ML-r2SCAN gives Si(111) contacted by TiZn3 an interface energy of 0.55 J/m².